* BiScO3/AgTaO3 on SrTiO3(001): an ML model of a dielectric-dependent hybrid + SOC (remark: this method failed a lab check) conduction band offset ΔE$_c$ (positive if lower in BiScO$_3$) -0.5 eV
* junction between KNbO$_3$ and BaSnO$_3$ (substrate: Ca$_{0.5}$Pb$_{0.5}$TiO$_3$(001)): an ML model of a dielectric-dependent hybrid + SOC (remark: this method failed a lab check) conduction band offset ΔE$_c$ (positive if lower in KNbO$_3$) 0.4 eV
* La0.5Bi0.5ScO3/SrHfO3 on SrHfO3(001): an ML model of a dielectric-dependent hybrid + SOC (remark: this method failed a lab check) conduction band offset ΔE$_c$ (positive if lower in La$_{0.5}$Bi$_{0.5}$ScO$_3$) 1.5 eV
* junction between Ba$_{0.5}$Sr$_{0.5}$Sn$_{0.25}$Ge$_{0.75}$O$_3$ and KNbO$_3$ (substrate: Sr$_{0.5}$Ca$_{0.5}$HfO$_3$(001)): an ML model of a dielectric-dependent hybrid + SOC (remark: this method failed a lab check) conduction band offset ΔE$_c$ (positive if lower in Ba$_{0.5}$Sr$_{0.5}$Sn$_{0.25}$Ge$_{0.75}$O$_3$) 0.8 eV
* junction between β-Al$_{0.25}$In$_{0.25}$Ga$_{1.5}$O$_3$ and β-(Al$_{0.25}$Ga$_{0.75}$)$_2$O$_3$ (substrate: β-Al$_{0.25}$Ga$_{1.75}$O$_3$(−201)): an ML model of a dielectric-dependent hybrid + SOC (remark: this method failed a lab check) conduction band offset ΔE$_c$ (positive if lower in β-Al$_{0.25}$In$_{0.25}$Ga$_{1.5}$O$_3$) 0.3 eV
* junction between KTa$_{0.5}$Sb$_{0.5}$O$_3$ and Ba$_{0.5}$Ca$_{0.5}$TiO$_3$ (substrate: BaTiO$_3$(001)): an ML model of a dielectric-dependent hybrid + SOC (remark: this method failed a lab check) conduction band offset ΔE$_c$ (positive if lower in KTa$_{0.5}$Sb$_{0.5}$O$_3$) -1.0 eV
* junction between β-Al$_{0.25}$In$_{0.5}$Ga$_{1.25}$O$_3$ and β-(Al$_{0.75}$Ga$_{0.25}$)$_2$O$_3$ (substrate: β-Al$_{0.75}$In$_{0.25}$GaO$_3$(010)): an ML model of a dielectric-dependent hybrid + SOC (remark: this method failed a lab check) conduction band offset ΔE$_c$ (positive if lower in β-Al$_{0.25}$In$_{0.5}$Ga$_{1.25}$O$_3$) 1.8 eV
* La0.5Y0.5AlO3/LaAl0.75Lu0.25O3 on SrTiO3(001): an ML model of a dielectric-dependent hybrid + SOC (remark: this method failed a lab check) conduction band offset ΔE$_c$ (positive if lower in La$_{0.5}$Y$_{0.5}$AlO$_3$) -0.5 eV